Task: estimate the ML-r2SCAN+rVV10 shifted to the HSE06 gap result for monoclinic As1 C2 K1 Se6 in P2_1.
Answer: estimated absorption onset energy minus bandgap 0.120 eV

Q: What does ML-r2SCAN shifted to the HSE06 gap give for hexagonal Cs1 N3 Zr2 in P6_3/mmc?
A: The estimated absorption onset energy minus bandgap is 0.420 eV.

Task: estimate the ML-r2SCAN shifted to the HSE06 gap result for monoclinic Ba2 Ce1 Li2 O5 in C2/m.
Answer: estimated absorption onset energy minus bandgap 0.254 eV

Q: What does ML-r2SCAN+U shifted to the HSE06 gap give for rhombohedral Mo1 Nb1 O6 Sc2 in R3?
A: The estimated absorption onset energy minus bandgap is 0.093 eV.

Q: What does ML-r2SCAN shifted to the HSE06 gap give for monoclinic Cs1 Cu2 Nb7 O16 Y2 in C2?
A: The estimated absorption onset energy minus bandgap is 0.103 eV.

Q: What does ML-r2SCAN+rVV10 shifted to the HSE06 gap give for monoclinic C4H6Al6O5 in P2_1?
A: The estimated absorption onset energy minus bandgap is 0.294 eV.

Q: What does ML-r2SCAN shifted to the HSE06 gap give for monoclinic Au1 Fr2 H3 in C2/c?
A: The estimated absorption onset energy minus bandgap is 0.163 eV.

Task: estimate the ML-r2SCAN+rVV10 shifted to the HSE06 gap result for monoclinic C10H8N6 in P2_1.
Answer: estimated absorption onset energy minus bandgap 0.063 eV